Output of a DFT surrogate for real and hypothetical materials (not simulated directly):

ML-r2SCAN+rVV10 run on TaRu(111) (P4/mmm) on a HfGeTe4(010) (Cmc2_1) substrate (remark: this method failed a lab check) finished: work of interfacial separation = 2.11 J m⁻²
ML-r2SCAN+rVV10 run on FeNi3(110) (Pm-3m) on a Ta2O5(100) (C2/c) substrate (remark: this method failed a lab check) finished: work of interfacial separation = 1.65 J m⁻²
ML-r2SCAN+rVV10 run on Ti2Se(010) (Pnnm) on a ZnSe(110) (F-43m) substrate (remark: this method failed a lab check) finished: work of interfacial separation = 1.66 J m⁻²
ML-r2SCAN+rVV10 run on Pbcn FeAl3Si2(100) on I-4 Cu2ZnSnS4(100) (remark: this method failed a lab check) finished: work of interfacial separation = 1.93 J m⁻²
ML-r2SCAN+rVV10 run on Fm-3m CaS(100) on C2/m As2Te3(001) (remark: this method failed a lab check) finished: work of interfacial separation = 0.35 J m⁻²
ML-r2SCAN+rVV10 run on R-3 MgPSe3(0001) on Cmcm Ta3N5(001) (remark: this method failed a lab check) finished: work of interfacial separation = 0.41 J m⁻²
ML-r2SCAN+rVV10 run on PdAs2(100) (Pa-3) on a Sr2Ta2O7(010) (Cmcm) substrate (remark: this method failed a lab check) finished: work of interfacial separation = 0.43 J m⁻²
ML-r2SCAN+rVV10 run on PdCoO2(01-12) (R-3m) on a SrZnF4(101) (I4_1/a) substrate (remark: this method failed a lab check) finished: work of interfacial separation = 0.99 J m⁻²
ML-r2SCAN+rVV10 run on BeF2(10-11) (P3_121) on a Ti3O(0001) (P-31c) substrate (remark: this method failed a lab check) finished: work of interfacial separation = 1.98 J m⁻²
ML-r2SCAN+rVV10 run on Ru5Si3(110) (Pbam) on a ScNi2(110) (Fd-3m) substrate (remark: this method failed a lab check) finished: work of interfacial separation = 4.83 J m⁻²
ML-r2SCAN+rVV10 run on PtSe2(0001) (P-3m1) on an ErAuSn(110) (F-43m) substrate (remark: this method failed a lab check) finished: work of interfacial separation = 1.12 J m⁻²
ML-r2SCAN+rVV10 run on Ca3SiO(110) (Pnma) on a SrGd2O4(001) (Pnma) substrate (remark: this method failed a lab check) finished: work of interfacial separation = 1.14 J m⁻²
ML-r2SCAN+rVV10 run on Pa(110) (I4/mmm) on a BAs(110) (F-43m) substrate (remark: this method failed a lab check) finished: work of interfacial separation = 2.65 J m⁻²
ML-r2SCAN+rVV10 run on TbHg(100) (Pm-3m) on an Al2O3(01-12) (R-3c) substrate (remark: this method failed a lab check) finished: work of interfacial separation = 1.96 J m⁻²
ML-r2SCAN+rVV10 run on Cu(100) (Fm-3m) on a CaF2(111) (Fm-3m) substrate (remark: this method failed a lab check) finished: work of interfacial separation = 0.49 J m⁻²
ML-r2SCAN+rVV10 run on MgBr2(0001) (P-3m1) on a SnSe(100) (Pnma) substrate (remark: this method failed a lab check) finished: work of interfacial separation = 0.23 J m⁻²